Values estimated by a neural network for materials that may not exist (not simulated directly).

Formula  Symmetry  Case  Theory  Isotopically pure lattice thermal conductivity [W/(m K)]
orthorhombic SrLa2ZnO5  Pnma  at 300 kelvin  ML-DFT (r2SCAN)  2.0
tetragonal Mg6ScAl2Ga7O15  I4  at 300 kelvin  ML-r2SCAN+U  7